A fitted model's guesses for materials that may not exist (not simulated directly).

* CuAu(101) coating on litharge-type lead(II) oxide (001): ML-r2SCAN+rVV10 (remark: this method failed a lab check) work of separation 0.68 J/m²
* scandium(0001) coating on Ti-terminated Mn5Si3-type pentatitanium trisilicide (0001): ML-r2SCAN+rVV10 (remark: this method failed a lab check) work of separation 2.98 J/m²
* In(101) on Al-ended AlB2(0001) (aluminium diboride structure): ML-r2SCAN+rVV10 (remark: this method failed a lab check) work of separation 1.24 J/m²
* rhodium(111) coating on α-MoB-type tungsten monoboride (110): ML-r2SCAN+rVV10 (remark: this method failed a lab check) work of separation 4.64 J/m²
* tungsten(110) coating on cuprite-type cuprous oxide (111): ML-r2SCAN+rVV10 (remark: this method failed a lab check) work of separation 3.35 J/m²
* Al(001) on MoB(112) (α-MoB structure): ML-r2SCAN+rVV10 (remark: this method failed a lab check) work of separation 3.15 J/m²
* aluminum(111) coating on V-terminated cubic perovskite-type SrVO3(001): ML-r2SCAN+rVV10 (remark: this method failed a lab check) work of separation 1.79 J/m²
* beryllium(0001) coating on zircon-type hafnium silicate (100): ML-r2SCAN+rVV10 (remark: this method failed a lab check) work of separation 0.77 J/m²
* vanadium(110) coating on orthorhombic perovskite-type yttrium orthoaluminate (100): ML-r2SCAN+rVV10 (remark: this method failed a lab check) work of separation 2.29 J/m²
* lead(111) coating on germanium dioxide (100) (rutile type): ML-r2SCAN+rVV10 (remark: this method failed a lab check) work of separation 0.42 J/m²
* osmium(0001) coating on molybdenum disilicide-type molybdenum disilicide (101): ML-r2SCAN+rVV10 (remark: this method failed a lab check) work of separation 4.65 J/m²
* Ca(001) on AlN(10−10) (wurtzite structure): ML-r2SCAN+rVV10 (remark: this method failed a lab check) work of separation 1.58 J/m²